Neural-network predictions (not first-principles results):

[ML-DFT (r2SCAN)] Hf2Ir6B(111) surface [Fm-3m]: electron work function = 5.28 eV